crystal, space group, system, functional, remark, result
CaF21Ge2Ni6, #34, "(100)-oriented surface, from the bulk band edges", ML-r2SCAN+U, -, ionization potential 7.62 eV
bixbyite-type Sc2O3 (110) covered by Ce (001), -, -, ML-r2SCAN+rVV10 with HSE06 band edges, -, electron barrier 1.16 eV
C2Hf6N5, #119, "neutral vacancy on the Hf sublattice (V_Hf), Hf-rich growth conditions", ML-r2SCAN, -, formation energy 5.51 eV
La3YO6, R-3, V on Y's site, ML-r2SCAN with HSE06 band edges, further charges may be stable, transition level above valence band (+1/0) 3.06 eV
Ba2SrB18, P4/mmm, (001) surface, ML-r2SCAN, -, work function 2.58 eV
"Al0.5625Ga0.4375As0.25Sb0.75/InAs heterojunction, strained to InP (001)", -, -, ML-HSE06+SOC, this method failed a lab check, electron barrier from the first layer into the second -1.18 eV
Cu2Hf3Rh2, #12, (100)-oriented surface, ML-r2SCAN, -, work function 4.18 eV
Cd3K2P4Sn, #8, -, ML-r2SCAN, -, hole mass 0.50 m_e